Approximate values from a learned model (not calculations).

ML-r2SCAN+rVV10, without spin-orbit coupling, over all directions run on FrTlSiS3 (C2/m) finished: electron effective mass = 0.98 m₀
ML-DFT-r2SCAN run on RbBaSnSbO6 (P4/nmm), (001) surface finished: ionization potential (IP) = 4.22 eV
ML-DFT-r2SCAN run on BiO2Sc (Pmmn) finished: r2SCAN plasma frequency = 5.24 eV
ML-DFT-r2SCAN run on CePtO4Cd (C2/m) finished: K_0 = 156 GPa
ML-DFT-r2SCAN run on interface between Nb3Ir and β-Ga2O3(-201) finished: interfacial energy = -0.53 J/m^2
ML-DFT-r2SCAN run on amorphous Si–As–Se–S (7 at.% Si, 23 at.% As, 18 at.% Se and 52 at.% S) (remark: a learned potential made the glass) finished: static k value = 7.28
an ML model of a learned potential run on amorphous SiYLaOx (Si:Y:La = 54:28:18) finished: mass per unit volume = 3.95 g cm⁻³
ML-r2SCAN with HSE06 band edges run on interface between ScNi2 and InGaAs2(001) (remark: this method failed a lab check) finished: E_c − E_F at the interface = -0.26 eV